Read every value below as a machine-learned estimate of what the stated method would give, not as a calculation or measurement. Some random noise has been added.

The ML-estimated r2SCAN result for the work of separation (relaxed, with the impurity staying on whichever surface gives the lower energy) of Sn(100)/Li2O(111) (antifluorite structure) with an amount of O equivalent to 0.58 ML between film and substrate (remark: not checked against measurements) is 0.6 J/m2.
Method: ML-estimated r2SCAN; property: dopant segregation energy; structure: one Li atom in an interstitial position at the interface that Si(001) forms with BaSi (remark: an idealized interface); value: -0.63 eV.
In the ML-estimated r2SCAN description of TiN(001) (rock salt structure) covered first with an amount of N equivalent to 1.06 ML and then with La(111) (remark: not checked against measurements), the relaxed work of separation (cost per unit area of detaching the film, with the impurity on the more favourable face) is 0.32 J/m2.
As for C on the Si sublattice at the interface of CuAl on Si(001) (remark: an idealized interface), the segregation energy (final minus initial energy as the dopant leaves the semiconductor interior for the best interface site) with ML-estimated r2SCAN comes out at -0.6 eV.
The ML-estimated r2SCAN prediction for the relaxed separation energy per unit area of the interface between Cu(111) and IrO2(101) (rutile structure) containing Mn at a dose of 1.0e15 cm^-2 (remark: not checked against measurements) is 3.1 J/m².
If ML-estimated r2SCAN is used for the As-on-Si substitution at the interface of Si(110) with an overlayer of CaSi (remark: an idealized interface), the resulting segregation energy (dopant energy at the best interface site minus that inside the semiconductor) is -1.26 eV.
For Nb substituting for Ga and Nb occupying one Ga site in adjacent positions in the β-Ga2O3 lattice, the defect-pair binding energy (all species neutral, positive for attraction) at the ML-estimated HSE06 level of theory is -0.48 eV.
Our ML-estimated HSE06 estimate of the association energy (energy released on pairing, with all species neutral) for a pair of adjacent defects in Ga2O3 comprising the N-on-O substitution and Zr substituting for Ga is 2.0 eV.
With the ML-estimated r2SCAN functional, the segregation energy (energy change on moving the dopant from inside the semiconductor to its most stable interface site) for one O atom in an interstitial position sitting between the amorphous Zr0.7La0.3O1.85 film and the Si(001) surface (remark: an idealized interface; a learned potential made the glass) works out to -1.22 eV.
The table lists the ML-estimated r2SCAN interfacial dopant segregation energy for the Zr interstitial at the interface of RhSi (FeSi type) on Si(110) (remark: an idealized interface) as -2.35 eV.
If you need the pair binding energy (neutral charge states, negative if unbound) for the nearest-neighbour configuration of one N atom in place of a host P atom and a single Hf interstitial in GaP, ML-estimated HSE06 gives 0.9 eV.
